ML estimates for possibly hypothetical materials (not first-principles results).

1. I$\bar{4}$2d CuAlTe$_2$(001) with a Fm$\bar{3}$m KCl(100) overlayer: ML-r²SCAN+rVV10 with HSE06 band edges valence offset (film less substrate) -1.25 eV
2. P4$_3$2$_1$2 Cu$_2$S(100) with a P6$_3$/mmc WSe$_2$(0001) overlayer: ML-r²SCAN+rVV10 with HSE06 band edges valence offset (film less substrate) 0.09 eV
3. Fm$\bar{3}$m GeTe(111) with a P2$_1$2$_1$2$_1$ BeO$_2$H$_2$(101) overlayer: ML-r²SCAN+rVV10 with HSE06 band edges valence offset (film less substrate) -4.88 eV
4. P63mc CuI(11-20) on R-3c Ga2O3(10-11): ML-r²SCAN+rVV10 with HSE06 band edges valence offset (film less substrate) 3.51 eV
5. Fdd2 Sr$_3$As$_4$(110) with a P6$_3$mc InN(11$\bar{2}$0) overlayer: ML-r²SCAN+rVV10 with HSE06 band edges valence offset (film less substrate) -0.86 eV
6. R$\bar{3}$m AgScO$_2$(0001) with a Fm$\bar{3}$m MgS(100) overlayer: ML-r²SCAN+rVV10 with HSE06 band edges valence offset (film less substrate) -1.94 eV
7. Fd$\bar{3}$m Ge(100) with a Cmc2$_1$ Sr$_2$Nb$_2$O$_7$(010) overlayer: ML-r²SCAN+rVV10 with HSE06 band edges valence offset (film less substrate) -4.01 eV
8. F-43m GaP(110) on Fm-3m HfO2(110): ML-r²SCAN+rVV10 with HSE06 band edges valence offset (film less substrate) 2.90 eV
9. Pmc2$_1$ AlInN$_2$(010) [wurtzite (10-10)] with an I4/mmm SnF$_4$(001) overlayer: ML-r²SCAN+rVV10 with HSE06 band edges valence offset (film less substrate) -4.59 eV
10. Fm$\bar{3}$m Li$_2$S(110) with a Fd$\bar{3}$m Mg$_2$GeO$_4$(110) overlayer: ML-r²SCAN+rVV10 with HSE06 band edges valence offset (film less substrate) -2.09 eV
11. P21/m ZrS3(001) on F-43m GaAs(100): ML-r²SCAN+rVV10 with HSE06 band edges valence offset (film less substrate) -1.74 eV
12. Fd$\bar{3}$m C(100) with a P6$_3$mc BeO(10$\bar{1}$0) overlayer: ML-r²SCAN+rVV10 with HSE06 band edges valence offset (film less substrate) -3.17 eV
13. P$\bar{3}$m1 PtS$_2$(0001) with a P$\bar{3}$m1 Ho$_2$O$_2$Se(0001) overlayer: ML-r²SCAN+rVV10 with HSE06 band edges (remark: 4f levels left out) valence offset (film less substrate) 0.70 eV
14. Amm2 BaTiO3(100) on P21/c ZnAs2(100): ML-r²SCAN+rVV10 with HSE06 band edges valence offset (film less substrate) -3.01 eV
15. Fm$\bar{3}$m ThO$_2$(111) with an I4$_1$/a HfGeO$_4$(001) overlayer, lattice match 2: ML-r²SCAN+rVV10 with HSE06 band edges valence offset (film less substrate) -0.94 eV
16. P4$_2$/mnm SnO$_2$(100) with an I$\bar{4}$2d CdGeAs$_2$(100) overlayer, lattice match 2: ML-r²SCAN+rVV10 with HSE06 band edges valence offset (film less substrate) 3.19 eV
17. P6$_3$/mmc BaAgP(0001) with a P4$_2$/mnm MnF$_2$(110) overlayer: ML-r²SCAN+rVV10 with HSE06 band edges valence offset (film less substrate) -3.81 eV
18. F-43m HoNiSb(100) on I-42d CuAlTe2(110): ML-r²SCAN+rVV10 with HSE06 band edges (remark: 4f levels left out) valence offset (film less substrate) 0.74 eV
19. R$\bar{3}$m Ba$_3$Nb$_2$O$_8$(0001) with a Fm$\bar{3}$m NaCl(100) overlayer: ML-r²SCAN+rVV10 with HSE06 band edges valence offset (film less substrate) -0.32 eV
20. P$\bar{3}$m1 Ag$_2$BaS$_2$(10$\bar{1}$1) with a Pm$\bar{3}$m RbCaF$_3$(100) overlayer: ML-r²SCAN+rVV10 with HSE06 band edges valence offset (film less substrate) -4.39 eV
21. Fm$\bar{3}$m GeTe(111) with a R$\bar{3}$ BiI$_3$(01$\bar{1}$2) overlayer: ML-r²SCAN+rVV10 with HSE06 band edges valence offset (film less substrate) -2.08 eV
22. R$\bar{3}$m NaHoS$_2$(0001) with a P2$_1$/c La$_2$SiO$_5$(100) overlayer, lattice match 4: ML-r²SCAN+rVV10 with HSE06 band edges (remark: 4f levels left out) valence offset (film less substrate) -1.52 eV
23. Pm$\bar{3}$m BaSnO$_3$(100) with a Pnma Ca$_3$AsN(110) overlayer: ML-r²SCAN+rVV10 with HSE06 band edges valence offset (film less substrate) 3.07 eV
24. Fm$\bar{3}$m NaCl(100) with a R$\bar{3}$m TlErS$_2$(0001) overlayer: ML-r²SCAN+rVV10 with HSE06 band edges (remark: 4f levels left out) valence offset (film less substrate) 3.59 eV
25. rhombohedral MgCO3 (10-14) covered by cubic Tl2PtCl6 (100): ML-r²SCAN+rVV10 with HSE06 band edges valence offset (film less substrate) 1.50 eV
26. P2$_1$/c BaO$_2$H$_2$(001) with a F$\bar{4}$3m BP(111)B overlayer, lattice match 2: ML-r²SCAN+rVV10 with HSE06 band edges valence offset (film less substrate) 3.46 eV
27. I$\bar{4}$2d CuInSe$_2$(103) with a Fm$\bar{3}$m Li$_2$S(111) overlayer: ML-r²SCAN+rVV10 with HSE06 band edges valence offset (film less substrate) -1.11 eV
28. P2$_1$ Te$_2$O$_5$(100) with a P4$_1$2$_1$2 SiO$_2$(001) overlayer: ML-r²SCAN+rVV10 with HSE06 band edges valence offset (film less substrate) -1.02 eV
29. I4/mmm BaO$_2$(001) with a R$\bar{3}$m MgAl$_2$Se$_4$(0001) overlayer: ML-r²SCAN+rVV10 with HSE06 band edges valence offset (film less substrate) 0.36 eV
30. P21/m HfS3(001) on R-3c Al2O3(0001): ML-r²SCAN+rVV10 with HSE06 band edges valence offset (film less substrate) 0.24 eV
31. Pnma LaAsTe(001) on Fm-3m Mg2Sn(111): ML-r²SCAN+rVV10 with HSE06 band edges valence offset (film less substrate) -0.58 eV
32. P6$_3$/mmc CuAlO$_2$(10$\bar{1}$0) with an I$\bar{4}$2m Cu$_2$CdSiTe$_4$(001) overlayer: ML-r²SCAN+rVV10 with HSE06 band edges valence offset (film less substrate) 1.90 eV